Surrogate-model predictions for possibly hypothetical materials.

## TaCl5 (C2/m)
ML-HSE results
predicted VBM–CBM gap: 3.93 eV